Neural-network predictions for possibly hypothetical materials

Calculations on a lanthanum dopant on a mercury site in orthorhombic Hg2MgSe3 [Imm2] (at the chemical potential limit most favorable to the defect) with ML-r2SCAN+rVV10 with HSE06 band edges (remark: further charges may be stable) yield a ΔHf (EF = E_VBM + Eg/2) of 0.94 eV. Calculations on a chromium dopant on a tin site in orthorhombic Sn2MgO5 [Cmcm] (at the chemical potential limit most favorable to the defect) with ML-r2SCAN with HSE06 band edges (remark: further charges may be stable) yield a ΔHf (EF = E_VBM + Eg/2) of 0.76 eV.